Surrogate-model predictions for known or invented materials (not simulated directly).

Calculations on the Nb5Se4(110)/ScPtSb(100) interface with ML-r²SCAN+rVV10 with HSE06 band edges (remark: this method failed a lab check) yield a barrier height ΦBn of 0.9 eV. Calculations on the rhodium monotelluride (10-10)/gallium phosphide (110) interface with ML-r²SCAN+rVV10 with HSE06 band edges (remark: this method failed a lab check) yield a barrier height ΦBn of 1.3 eV. Calculations on P4132 Nb3Al2C(110) on I-42d CaGeN2(001) with ML-r²SCAN+rVV10 with HSE06 band edges (remark: this method failed a lab check) yield a barrier height ΦBn of 1.9 eV. Calculations on the NbGa3(112)/Rb2PtS2(011) interface with ML-r²SCAN+rVV10 with HSE06 band edges (remark: this method failed a lab check) yield a barrier height ΦBn of 0.9 eV. Calculations on the tantalum disilicide (10-10)/tungsten disulfide (0001) interface with ML-r²SCAN+rVV10 with HSE06 band edges (remark: this method failed a lab check) yield a barrier height ΦBn of 0.5 eV. With ML-r²SCAN+rVV10 with HSE06 band edges, we obtain for Pnma Fe3C(010) on P42/mnm SnO2(100) (remark: this method failed a lab check) a barrier height ΦBn of -0.3 eV. With ML-r²SCAN+rVV10 with HSE06 band edges, we obtain for the Nb3Au(110)/magnesium ditelluride (100) interface (remark: this method failed a lab check) a barrier height ΦBn of 0.9 eV. With ML-r²SCAN+rVV10 with HSE06 band edges, we obtain for the nickel antimonide (0001)/lanthanum disilicate (011) interface (remark: this method failed a lab check) a barrier height ΦBn of 3.2 eV. With ML-r²SCAN+rVV10 with HSE06 band edges, we obtain for the LaMg2(100)/gallium arsenide (110) interface (remark: this method failed a lab check) a barrier height ΦBn of 0.7 eV. Calculations on the titanium nitride (100)/zinc telluride (100) interface, lattice match 2 with ML-r²SCAN+rVV10 with HSE06 band edges (remark: this method failed a lab check) yield a barrier height ΦBn of 0.9 eV. Calculations on the titanium(0001)/trigonal silicon nitride (10-10) interface with ML-r²SCAN+rVV10 with HSE06 band edges (remark: this method failed a lab check) yield a barrier height ΦBn of 3.5 eV. Calculations on Fm-3m ThN(100) on I-42m NiSi3P4(100) with ML-r²SCAN+rVV10 with HSE06 band edges (remark: this method failed a lab check) yield a barrier height ΦBn of 0.7 eV.